Properties predicted by machine learning for materials that may not exist (not calculations).

When La₃AsSe₆ (10-17) (R-3m, no. 166) (from the bulk band edges) is calculated with ML-r²SCAN+rVV10, the valence band maximum below the vacuum level is 5.28 eV.
We ran ML-DFT-r2SCAN on NdO₂ (110) (C2/m, no. 12) (from the bulk band edges) (remark: 4f levels left out) and found that its valence band maximum below the vacuum level is 4.88 eV.
When CsBr₂F (102) (P4/mmm, no. 123) (from the bulk band edges) is calculated with ML-DFT-r2SCAN, the valence band maximum below the vacuum level is 6.27 eV.
We ran ML-r²SCAN+rVV10 on Ge₁₀H₁₂CuP₄O₄ (110) (P1, no. 1) (from the bulk band edges) and found that its valence band maximum below the vacuum level is 5.25 eV.